Estimates from a network trained on simulations for known or invented materials:

[ML-r2SCAN+rVV10] Fm-3m Au(111) on Fm-3m LaN(100) (remark: this method failed a lab check): work of interfacial separation = 1.41 J/m²
[ML-HSE06] amorphous Si–Mg–Sc–O (28 at.% Si, 5.3 at.% Mg, 2.1 at.% Sc and 64.5 at.% O) (remark: a learned potential made the glass): predicted energy gap including band tails = 5.70 eV
[ML-r2SCAN+rVV10] amorphous Ge–B–O (19.2 at.% Ge, 17 at.% B and 63.8 at.% O) (remark: a learned potential made the glass): modulus of elasticity = 36.0 GPa
[ML-r²SCAN] La4TeWO12 in R-3: high-frequency dielectric constant = 4.40